{"compound": "V2H–Ga2AsSb(001) interface", "method": "ML-r2SCAN with HSE06 band edges", "remark": "this method failed a lab check", "Ec − EF at the interface [eV]": 0.12}
{"compound": "Sc", "space_group": "P63/mmc, no. 194", "system": "dilute Ru dopant", "method": "ML-r²SCAN", "solution energy relative to the elemental solute [eV]": -0.34}